# Approximate values from a learned model

TaMn3 (Pm-3m) by ML-DFT-r2SCAN -> direction-averaged coefficient of linear thermal expansion (CLTE) at 300 K 11.2 ppm/K
Mg3Au on an a-Al2O3 substrate by ML-DFT-r2SCAN (remark: a learned potential made the glass; this method failed a lab check) -> Φm,eff 3.44 eV
In4Sn3O12 (001) (P-1)/RbLaO2 (10-14) (R-3m) by ML-r2SCAN+rVV10 with HSE06 band edges -> valence band offset Ev(In4Sn3O12) − Ev(RbLaO2) -1.26 eV
MnGe (Fm-3m), neutral Mn vacancy, Mn-rich by ML-r2SCAN+rVV10 -> defect formation enthalpy ΔHf 0.71 eV
Sn2Ge2Sb5 (R-3m), (10-11) surface plane by ML-r2SCAN+rVV10 -> E_vac − EF 4.54 eV
monolayer WSSe (S side down) on Zn(0001) by ML-r2SCAN+rVV10 -> unrelaxed work of separation W_sep 0.45 J/m2
NaCuSi3S7 (P31) by ML-DFT-r2SCAN -> high-frequency dielectric constant ε∞ (r2SCAN) 5.20
single-layer HfS2 in contact with HfTe2 by ML-r2SCAN+rVV10 with HSE06 band edges (remark: this method failed a lab check) -> φBn 0.26 eV
Al3AgGe6Pt28Au2 (P63/mmc) by ML-DFT-r2SCAN -> estimated band gap 0.00 eV
amorphous Zn39Si34Se27 by ML-r2SCAN+rVV10 (remark: a learned potential made the glass) -> E 66 GPa
Hf4Ni3Rh (Pmm2) by ML-DFT-r2SCAN -> intraband plasma frequency 3.52 eV
BaCrAsO6 (P312), (11-20) surface plane, from the bulk band edges by ML-DFT-HSE06 -> ionization potential (IP) 7.26 eV